K3La3O4(OH)4·2H2O (space group #36) by ML-DFT-HSE06 => ε_inf 2.8
a-Ti0.49Ta0.43W0.08O2.295 by ML-r2SCAN+rVV10 (remark: a learned potential made the glass) => energy of formation ΔEf -3.1 eV per atom
Nb2AlLi7O10(001) (space group #2) by ML-DFT-r2SCAN => γ_surf 0.9 J m-2
Na2Mg2GaTe5 (space group C2), (110) surface by ML-DFT-r2SCAN => γ_surf 0.2 J m-2